formula; space group; case; functional; remark; defect formation energy with E_F halfway between the VBM and CBM [eV]
Ge₂S₄Sn; #14; interstitial S (Sᵢ), optimal growth conditions for forming the defect; ML-r2SCAN+rVV10 with HSE06 band edges; further charges may be stable; 1.08